formula & symmetry & theory & unscreened intraband plasma energy [eV] \\
\hline
monoclinic MgPd & C2/m, no. 12 & ML-r2SCAN & 7.0 \\
Y6MnS5 & C2/m & ML-r2SCAN & 2.4 \\
tetragonal Cu$_2$Pt$_4$ZrHf & P4/mmm, no. 123 & ML-r2SCAN & 4.6 \\
trigonal CaBa$_2$Ge$_6$ & P-3m1, no. 164 & ML-r2SCAN & 3.4 \\
monoclinic Mo$_2$Ce$_2$C$_3$ & C2/m, no. 12 & ML-r2SCAN & 2.3 \\
monoclinic InY$_6$Ge$_2$Te$_3$ & C2/m, no. 12 & ML-r²SCAN+rVV10 & 2.1 \\
tetragonal Ga$_4$CuRu & I4$_1$/amd, no. 141 & ML-r2SCAN & 5.9 \\
orthorhombic NiRh$_2$Mg$_3$Y$_2$La & Amm2, no. 38 & ML-r2SCAN & 3.0 \\